ML-r2SCAN gives the (100) surface of tetragonal titanium cobalt antimonide Ti5CoSb2 (#140) a ΔE_ads(COOH) at the r²SCAN level of -2.8 eV.
ML-r2SCAN predicts that La2ScPt3 (P4/mmm) has an estimated Eg of 0.0 eV.
ML-r²SCAN+rVV10 gives tetragonal magnesium silicon arsenide (101) covered by cubic germanium(100) (remark: this method failed a lab check) a work of separation (WoS) of 1.3 J/m2.
ML-r²SCAN+rVV10 gives Fm-3m Co2MnGe(110) on Immm CsS(101) (remark: this method failed a lab check) a work of separation (WoS) of 0.9 J/m2.
ML-r2SCAN gives BeZn2Si3WN8 (Fmm2) a me* of 0.8 m_e.
ML-HSE06 predicts that tetragonal Rb6SI2Cl2 (#128) has an electronic part of the relative permittivity (εel) of 2.6.
ML-r²SCAN+rVV10 gives orthorhombic radium zinc phosphide Ra2ZnP2 (#72) a κL (avg., isotopically pure, 300 K, r2SCAN-BTE) of 1.9 W m⁻¹ K⁻¹.
ML-r2SCAN gives the (310) surface of tetragonal hafnium zirconium hydride HfZr2H2 (#127) a vacuum work function of 3.6 eV.
ML-r2SCAN gives a neutral Rh vacancy in MnRhIr4 (C2/m) (Rh-rich) a formation enthalpy of 2.1 eV.
ML-r²SCAN+rVV10, without spin-orbit coupling, over all directions predicts that orthorhombic NaSbO3 (#52) has a me* of 0.4 m_e.
ML-r²SCAN with HSE06 band edges gives a V_Al center in monoclinic Y3Al5Se8S4 (#4) (optimal growth conditions for forming the defect) (remark: further charges may be stable) a defect formation energy E^f for a mid-gap Fermi level of 1.7 eV.
ML-r2SCAN predicts that the (10-14) surface of Sc4Pt3 (R-3m) has a vacuum work function of 3.2 eV.
ML-r²SCAN+rVV10 gives a neutral V_Br center in monoclinic lithium thallium bromide Li3Tl2Br5 (#12) (at the Br-rich extreme) a formation enthalpy of 3.5 eV.
ML-r2SCAN gives orthorhombic Sr4InSbO8 (#65) a static dielectric constant κ of 20.
ML-r²SCAN+rVV10 predicts that glassy B0.68Al0.32O1.5 (remark: a learned potential made the glass) has a density (d) of 2.2 g/cm³.
ML-r2SCAN gives rhombohedral cesium beryllium scandium fluoride CsBe2ScF8 (#148) (remark: without LO-TO splitting) a highest-frequency Γ mode without LO–TO splitting of 890 cm-1.